However they are worded, all statements below give machine-learned estimates of the named method's results, not calculations or measurements. Some random noise has been added.

For reference, the ML-predicted r²SCAN+rVV10 relaxed work of separation for the Ti(0001)-on-Sr-ended orthorhombic perovskite-structured SrHfO3(010) interface carrying B at a coverage of 0.86 ML (remark: this method failed a lab check: a work of adhesion's change between two substrates) is about 1.5 J/m^2.
The value we adopt for the ML-predicted r2SCAN interfacial segregation energy of a substitutional Zn atom sitting between the a-Al0.6Si0.4O1.7 film and the Si(001) surface (remark: an idealized interface; a learned potential made the glass) is about 0.1 eV.
The relaxed work of adhesion for the interface between Ir(111) and rutile-structured OsO2(110) containing 0.40 ML of B (remark: this method has passed no lab check, and failed one on pairs that react), according to ML-predicted r²SCAN+rVV10, is 3.3 J/m^2.
The ML-predicted r2SCAN relaxed separation energy per unit area for the CuAu(101)/C40-structured TaSi2(11-21) boundary decorated with 7.8e14 atoms/cm² of O (remark: not checked against measurements) is about 1.0 J/m^2.
For Ta(110)/MoSi-ended A15-structured Mo3Si(001) with a sheet density of 4.2e14 S atoms per cm² between film and substrate (remark: this method has passed no lab check, and failed one on pairs that react), we find the ML-predicted r²SCAN+rVV10 relaxed separation work (lower of the values for leaving the impurity on the film or on the substrate) to be 2.6 J/m^2.
We report the ML-predicted HSE06 pair binding energy for neutral defects (energy cost of separating the pair) for a substitutional Br impurity at the As site paired with S at an interstitial site in cubic GaAs as 1.71 eV.
The entry for a layer of Sn(100) on a substrate of ZrO2(001) (tetragonal zirconia type) with B at an areal density of 5.6 nm^-2 sandwiched between them (remark: not checked against measurements) records the ML-predicted r2SCAN relaxed separation work (lower of the values for leaving the impurity on the film or on the substrate) as 0.2 J/m^2.
For the work of separation after relaxation of the Rh(001)/orthorhombic perovskite-structured LaScO3(100) interface after the addition of 2.2 atoms of C per square nanometre (remark: not checked against measurements), ML-predicted r2SCAN yields 1.4 J/m^2.
Applied to lithium incorporated on the germanium sublattice adjacent to the nickel interstitial (Li_{Ge}–Niᵢ) in zinc-blende Si₀.₅Ge₀.₅ (F-43m, an ordered alloy), ML-predicted HSE06 gives the complex binding energy for neutral pair from neutral constituents (positive means attraction) as about 3.7 eV.
For the binding energy (positive if they attract) (between neutral defects) for a Cl–Se defect pair (Cl_O–Se_O) in B1 MgO, the ML-predicted HSE06 value is 0.3 eV.
When the N_S–P_S center in 2H-tungsten disulfide is treated with ML-predicted HSE06, the binding energy (positive if they attract) (between neutral defects) is 0.6 eV.
For reference, the ML-predicted r2SCAN separation energy per unit area (after relaxation, impurity kept on the side that minimizes the energy) for Mo(110) deposited over C impurities at 6.1e14 cm⁻² on ζ-Fe2N-structured W2C(111) (remark: not checked against measurements) is 4.21 J/m^2.
ML-predicted HSE06 predicts the binding energy (positive if they attract) (between neutral defects) for H on O's site next to interstitial Cu in β-Ga2O3 (C2/m) to be about 1.8 eV.
Here the binding energy (neutral pair from neutral constituents, isolated defects minus complex) for the Cu-Ga pair (Cu(Si)–Ga(Ge)) in zinc-blende Si0.5Ge0.5 (an ordered alloy) is given by ML-predicted HSE06 as about 0.43 eV.
According to ML-predicted HSE06, the pair binding energy (positive = bound) for neutral defects for a vacancy of Zr next to interstitial H in ZrSiO4 (I41/amd) equals 5.6 eV.
The table lists the ML-predicted r2SCAN interface segregation energy (lowest-energy interface site minus semiconductor bulk site) for an interstitial Cu atom at the buried interface of Lu3Si5 (AlB2 type with ordered vacancies)-covered Ge(111) (remark: an idealized interface) as -1.4 eV.
The ML-predicted r2SCAN number for the segregation energy (energy change on moving the dopant from inside the semiconductor to its most stable interface site) of the Sn/Ge(111) heterointerface hosting substitutional Si (remark: an idealized interface) is 0.1 eV.
